{"compound": "trigonal NbTl2SnHO2F6", "space_group": "#165", "method": "ML-r²SCAN+rVV10 shifted to the HSE06 gap", "refractive index extrapolated to infinite wavelength": 1.81}